Surrogate-model predictions

Within surrogate r2SCAN+rVV10, trigonal Ni₂In₃(101̄0) grown on hexagonal Nb₃Se₄(112̄0) is found to have a work of separation W_sep of 1.2 J m-2.
Within surrogate r2SCAN+rVV10, cubic V₃Sb(110) grown on cubic InTe(110) is found to have a work of separation W_sep of 3.1 J m-2.